| crystal | space group | theory | optical reflectivity at photon energies below Eg |
|---|---|---|---|
| orthorhombic Ni₃MoO₆ | Iba2 | ML-r2SCAN+U and HSE06 | 0.140 |
| argyrodite Cu₈SiSe₆ | Pmn2₁ | ML-DFT (r2SCAN) | 0.283 |